Estimates from a network trained on simulations for materials that may not exist (not calculations)

compound  theory  remark  valence offset (film less substrate) [eV]
I-42d CuInS2(103) on R3m GeTe(11-20)  ML-r²SCAN+rVV10 with HSE06 band edges  -  -0.72
Bi2MgO6(101) on SrZnO2(001)  ML-r²SCAN+rVV10 with HSE06 band edges  -  -0.65
Cu3TaS4(100) on LuN(100)  ML-r²SCAN+rVV10 with HSE06 band edges  -  -1.54
KYS2(10-14) on ZrCoBi(110)  ML-r²SCAN+rVV10 with HSE06 band edges  -  -2.10
NaScO2(10-11) on hexagonal CdSe(11-20), lattice match 3  ML-r²SCAN+rVV10 with HSE06 band edges  -  -1.19
MgCl2(0001) on NaScO2(10-14)  ML-r²SCAN+rVV10 with HSE06 band edges  -  -3.20
SnO2(100) on NdAl3N4(010) [Cm] [wurtzite (11-20)]  ML-r²SCAN+rVV10 with HSE06 band edges  4f levels left out  -1.96
Fm-3m SrS(100) on F-43m InP(110)  ML-r²SCAN+rVV10 with HSE06 band edges  -  -0.94
Cmc21 ZrGeTe4(010) on I4/mmm KAgO(101)  ML-r²SCAN+rVV10 with HSE06 band edges  -  0.71
InSe(0001) [P63/mmc] on cubic ZrO2(111)  ML-r²SCAN+rVV10 with HSE06 band edges  -  2.12
TbN(100) on cubic GeTe(100)  ML-r²SCAN+rVV10 with HSE06 band edges  4f levels left out  -1.01
hexagonal GaN(10-10) on hexagonal BN(0001)  ML-r²SCAN+rVV10 with HSE06 band edges  -  0.14
HgCdTe2(100) [zincblende (110)] on CsAuCl3(001)  ML-r²SCAN+rVV10 with HSE06 band edges  -  0.40
BaCu2O2(100) on trigonal SiO2(10-10), lattice match 2  ML-r²SCAN+rVV10 with HSE06 band edges  -  3.41
F-43m CdTe(110) on R-3m SrZrN2(10-14)  ML-r²SCAN+rVV10 with HSE06 band edges  -  -0.31
As2Te3(100) on cubic HfO2(111)  ML-r²SCAN+rVV10 with HSE06 band edges  -  2.80
CaMnO3(100) on ScTaO4(010), lattice match 2  ML-r²SCAN+rVV10 with HSE06 band edges  -  -0.10
BaF2(111) on PbZrO3(001)  ML-r²SCAN+rVV10 with HSE06 band edges  -  -3.60
TlSe(100) on LaGaO3(100)  ML-r²SCAN+rVV10 with HSE06 band edges  -  2.51
NbRuSb(110) on SrF2(110)  ML-r²SCAN+rVV10 with HSE06 band edges  -  6.18
ScVO4(101) on MgBr2(0001)  ML-r²SCAN+rVV10 with HSE06 band edges  -  0.64
tetragonal ZrO2(100) on AlNbO4(001)  ML-r²SCAN+rVV10 with HSE06 band edges  -  0.29
InSb(100) on WSe2(0001), lattice match 2  ML-r²SCAN+rVV10 with HSE06 band edges  -  0.91
F-43m BAs(110) on Pmn21 Cu2CdSiS4(010)  ML-r²SCAN+rVV10 with HSE06 band edges  -  0.83
ZrSiO4(110) on SiO2(100) [P41212]  ML-r²SCAN+rVV10 with HSE06 band edges  -  -0.40
Cu2ZnSiS4(010) on OsSi(110)  ML-r²SCAN+rVV10 with HSE06 band edges  -  -1.12
CsPbF3(100) on BaSnO3(100)  ML-r²SCAN+rVV10 with HSE06 band edges  -  1.67
P-4m2 AlGaAs2(112) [zincblende (110)] on P4/nmm ThOTe(001)  ML-r²SCAN+rVV10 with HSE06 band edges  -  0.07
Fdd2 Ba3P4(010) on P63/mmc MoTe2(0001)  ML-r²SCAN+rVV10 with HSE06 band edges  -  0.60
SiSe2(110) on NaCl(100)  ML-r²SCAN+rVV10 with HSE06 band edges  -  1.35
cubic C(111) on AcCl3(10-10)  ML-r²SCAN+rVV10 with HSE06 band edges  -  1.32
Sr2PdO3(101) on CsCl(110)  ML-r²SCAN+rVV10 with HSE06 band edges  -  2.70